Compound & Symmetry & System & Functional & Result \\
\hline
Ca4SnO3 & Cmcm & (061) surface & ML-RPBE & RPBE-calculated nitrogen adsorption energy ΔE_N* 0.20 eV \\
Ca2ZrN2 & P-3m1 & (0001) surface & ML-RPBE & RPBE adsorption energy of OH -2.20 eV \\
ScC₃Bi₄(112̄0) surface & R3m, No. 160 & - & ML-RPBE & RPBE-calculated oxygen adsorption energy ΔE_O* -0.50 eV \\
Zr₂IrP(102̄) surface & P2₁/m, No. 11 & - & ML-RPBE & RPBE-calculated nitrogen adsorption energy ΔE_N* -1.31 eV \\
SrMg6Sn2 & P4/mmm & (103) surface & ML-RPBE & RPBE-calculated sulfur adsorption energy ΔE_S* -1.87 eV \\
CaPd2 & Fd-3m & (311) surface & an ML model of the study of adsorption in HSE06 (starting from r²SCAN+rVV10's structures) & HSE06-calculated sulfur adsorption energy ΔE_S -2.36 eV \\
BaSrTcO₅(302) surface & Pnma, No. 62 & - & ML-RPBE & RPBE-calculated oxygen adsorption energy ΔE_O* 0.87 eV \\
Lu₂Ni₂Si₃(100) surface & Cmm2, No. 35 & - & ML-BEEF-vdW, on RPBE's structures & E_ads(H) from BEEF-vdW -0.65 eV \\
ZnSe2O5 & P-1 & (100) surface & an ML model of the study of adsorption in HSE06+D4 (starting from r²SCAN+rVV10's structures) & ΔE_ads of H (HSE06-D4) 0.68 eV \\
Sr3PdPt6B2 & R-3m & (01-12) surface & ML-RPBE & RPBE-calculated oxygen adsorption energy ΔE_O* -0.54 eV \\
YCu₄Al₈(301) surface & I4/mmm, No. 139 & - & ML-RPBE & RPBE-calculated oxygen adsorption energy ΔE_O* -1.67 eV \\
Pt9AuAs2Se6 & P1 & (012) surface & ML-r2SCAN & DFT-r2SCAN adsorption energy of atomic oxygen 1.42 eV \\
In3FeO6 & R-3 & (0001) surface & ML-r2SCAN & DFT-r2SCAN adsorption energy of atomic oxygen 2.95 eV \\
ScPd₂Al(110) surface & Fm3̄m, No. 225 & - & ML-RPBE & RPBE-calculated hydrogen adsorption energy ΔE_H* -0.32 eV \\
YCu₉Ca₂(001) surface & P4/mbm, No. 127 & - & ML-RPBE & RPBE-calculated hydrogen adsorption energy ΔE_H* -0.40 eV \\
Pd₃Se₂(101̄1) surface & R32, No. 155 & - & ML-RPBE & RPBE-calculated hydrogen adsorption energy ΔE_H* 0.32 eV \\
VBO₄(011̄2) surface & P3₁21, No. 152 & - & ML-r2SCAN & H₂O adsorption energy using the regularized-restored SCAN (r²SCAN) functional -1.02 eV \\
Sc₃PS(101) surface & Pnma, No. 62 & - & an ML model of the study of adsorption in HSE06+D4 (starting from r²SCAN's structures) & ΔE_ads of F (HSE06-D4) -3.48 eV \\
InFe3Si2 & P6/mmm & (20-21) surface & an ML model of the study of adsorption in HSE06 (starting from r²SCAN's structures) & HSE06-calculated sulfur adsorption energy ΔE_S -1.65 eV \\
Sc₅SnS₄(001) surface & I4/m, No. 87 & - & an ML model of the study of adsorption in HSE06 (starting from r²SCAN's structures) & HSE06-calculated carbon adsorption energy ΔE_C 3.45 eV \\
ScTiCuZn(311) surface & F4̄3m, No. 216 & - & ML-BEEF-vdW, on RPBE's structures & E_ads(H) from BEEF-vdW -0.86 eV \\
Ba₃SrZn₄(101) surface & P4/mmm, No. 123 & - & ML-r2SCAN & DFT-r2SCAN adsorption energy of atomic sulfur -2.75 eV \\
Cu2HgGeTeS3 & Cm & (120) surface & ML-RPBE & RPBE-calculated nitrogen adsorption energy ΔE_N* 1.91 eV \\
Ba7Ca2In2Pd3Ru2Pt4 & P21/c & (10-2) surface & ML-RPBE & RPBE adsorption energy of CO -1.78 eV \\